Machine-learning estimates, not calculations

| formula | symmetry | case | method | remark | result |
|---|---|---|---|---|---|
| cuprite (red copper oxide) | - | titanium–niobium complex (Ti_Cu–Nb_Cu) | surrogate HSE06 | shallow levels aren't counted | (3+/2+) level relative to the valence band maximum 0.53 eV |
| 2H-moly disulfide | P63/mmc | scandium–molybdenum complex (Sc_Mo–Mo_S) | estimated HSE06 | shallow levels aren't counted | (0/-) level relative to the valence band maximum 0.7 eV |
| baddeleyite (zirconium(IV) oxide) | - | chromium–yttrium complex (Cr_i–Y_Zr) | ML-estimated HSE06 | shallow levels aren't counted | (3+/2+) level relative to the valence band maximum 0.2 eV |
| alpha-aluminum(III) oxide | R-3c | nickel–magnesium complex (Ni_i–Mg_Al) | ML-estimated HSE06 | shallow levels aren't counted | (+/0) level relative to the valence band maximum 3.32 eV |
| wurtzite zinc monoxide | P63mc | lithium–calcium complex (Li_Zn–Ca_Zn) | ML-HSE06 | shallow levels aren't counted | (0/-) level relative to the valence band maximum 0.29 eV |
| polar orthorhombic hafnium(IV) oxide | Pca21 | nitrogen–indium complex (N_O–In_Hf) | estimated HSE06 | shallow levels aren't counted | (+/0) level relative to the valence band maximum 2 eV |
| C-type yttrium sesquioxide | - | vacancy–zinc complex (V_O–Zn_Y) | ML-predicted HSE06 | shallow levels aren't counted | (2-/3-) level relative to the valence band maximum 5.41 eV |
| 4H-carborundum | - | ruthenium–manganese complex (Ru_C–Mn_Si) | estimated HSE06 | shallow levels aren't counted | (+/0) level relative to the valence band maximum 1.96 eV |
| β-gallium sesquioxide | C2/m | phosphorus–arsenic complex (P_O–As_Ga) | surrogate HSE06 | shallow levels aren't counted | (+/-) level relative to the valence band maximum 3.51 eV |
| wurtzite gallium mononitride | P63mc | beryllium–zirconium complex (Be_i–Zr_Ga) | surrogate HSE06 | shallow levels aren't counted | (3+/+) level relative to the valence band maximum 2.81 eV |
| ordered Hf0.5Zr0.5O2 | Pc | cobalt–magnesium complex (Co_i–Mg_Hf), alloy in an ordered configuration | surrogate HSE06 | shallow levels aren't counted | (3+/2+) level relative to the valence band maximum 0.58 eV |
| c-boron nitride | - | fluorine–magnesium complex (F_i–Mg_B) | ML-estimated HSE06 | shallow levels aren't counted | (0/-) level relative to the valence band maximum 2.16 eV |
| zinc-blende InP | F-43m | vacancy of In next to interstitial Ni | estimated HSE06 | shallow levels aren't counted | (-/2-) level relative to the valence band maximum 1.19 eV |
| alpha-quartz silicon(IV) oxide | - | carbon–zirconium complex (C_i–Zr_Si) | ML-predicted HSE06 | shallow levels aren't counted | (2+/+) level relative to the valence band maximum 2.13 eV |
| hexagonal lanthanum sesquioxide | - | sulfur–fluorine complex (S_O–F_O) | estimated HSE06 | shallow levels aren't counted | (7+/5+) level relative to the valence band maximum 1.02 eV |
| w-aluminium nitride | - | vacancy–lutetium complex (V_N–Lu_Al) | ML-HSE06 | shallow levels aren't counted | (-/2-) level relative to the valence band maximum 5.13 eV |